Machine-learning estimates, not calculations

CuAu(101) on MoO2(100) (tugarinovite structure) was studied in ML-estimated r²SCAN+rVV10 (remark: this method has passed no lab check, and failed one on pairs that react), where its work of separation equals 1.28 J/m². Within ML-estimated r²SCAN+rVV10, Sc(0001) on TiB(210) (FeB structure) (remark: this method has passed no lab check, and failed one on pairs that react) is found to have a work of separation of 3.29 J/m². Fm-3m Au(111) on R-3m Ba3As2O8(0001) was studied in ML-estimated r²SCAN+rVV10 (remark: this method failed a lab check: work of separation), where its work of separation equals 0.47 J/m². Within ML-estimated r²SCAN+rVV10, Pm-3m BaMoO3(110) on I4/mmm Pt2Si(101) is found to have a work of separation of 1.24 J/m². Within ML-estimated r²SCAN+rVV10, a Re(0001) coating on C54-structured TiSi2(111) (remark: this method has passed no lab check, and failed one on pairs that react) is found to have a work of separation of 3.91 J/m². Within ML-estimated r²SCAN+rVV10, Fm-3m TiN(100) on Pm-3m FeRh(100) is found to have a work of separation of 3.99 J/m². Within ML-estimated r²SCAN+rVV10, Pcca BiGaO3(100) on Pnma Sr2Si(100) is found to have a work of separation of 1.59 J/m². P63/mmc Cr2AlC(0001) on Pnnm RuP2(001) was studied in ML-estimated r²SCAN+rVV10 (remark: this method failed a lab check: work of separation), where its work of separation equals 4.6 J/m². Pa-3 FeS2(100) on P21/c La2Si2O7(011) was studied in ML-estimated r²SCAN+rVV10, where its work of separation equals 0.44 J/m². Within ML-estimated r²SCAN+rVV10, Pm-3m CsHgF3(100) on R-3m KPrO2(10-14) is found to have a work of separation of 1.73 J/m². P63/mmc SrAgP(0001) on P63/mmc WS2(0001) was studied in ML-estimated r²SCAN+rVV10, where its work of separation equals 0.93 J/m². Pm-3m SrTl(110) on P213 ZrOS(110) was studied in ML-estimated r²SCAN+rVV10 (remark: this method failed a lab check: work of separation), where its work of separation equals 1.39 J/m². Within ML-estimated r²SCAN+rVV10, I4/mcm Ta5Si3(110) on Fm-3m HfO2(110) (remark: this method failed a lab check: work of separation) is found to have a work of separation of 2.55 J/m². Within ML-estimated r²SCAN+rVV10, P63/mmc Zn(0001) on Fd-3m TiW(100) [bcc (100)] is found to have a work of separation of 3.03 J/m². Within ML-estimated r²SCAN+rVV10, Fm-3m LaH2(110) on F-43m CdTe(110) (remark: this method failed a lab check: work of separation) is found to have a work of separation of 0.98 J/m². Within ML-estimated r²SCAN+rVV10, Fm-3m DyH2(111) on I-4 Ni3P(100) is found to have a work of separation of 2.54 J/m². Pnma Co2Si(101) on P3121 Se(10-10) was studied in ML-estimated r²SCAN+rVV10 (remark: this method failed a lab check: work of separation), where its work of separation equals 2.53 J/m². Pm-3m AuZn(110) on Fm-3m Li2O(111) was studied in ML-estimated r²SCAN+rVV10 (remark: this method failed a lab check: work of separation), where its work of separation equals 0.8 J/m². P63/mcm Ti5Si3(10-10) on Pnma Na2S5(011) was studied in ML-estimated r²SCAN+rVV10 (remark: this method failed a lab check: work of separation), where its work of separation equals 3.55 J/m². Fm-3m BaF2(111) on P63/mmc Na3As(0001) was studied in ML-estimated r²SCAN+rVV10, where its work of separation equals 0.44 J/m². P21/c Ca3WO6(010) on I-42d CuGaSe2(110) was studied in ML-estimated r²SCAN+rVV10, where its work of separation equals 1.07 J/m². Within ML-estimated r²SCAN+rVV10, Fm-3m DyH2(111) on R-3m Ti8C5(0001) is found to have a work of separation of 2.85 J/m². Within ML-estimated r²SCAN+rVV10, P63/mmc V2AlC(10-10) on P21/c As2S3(010) (remark: this method failed a lab check: work of separation) is found to have a work of separation of 0.93 J/m². C2/m CoGe(100) on I4/mmm WSi2(001) was studied in ML-estimated r²SCAN+rVV10, where its work of separation equals 3.12 J/m².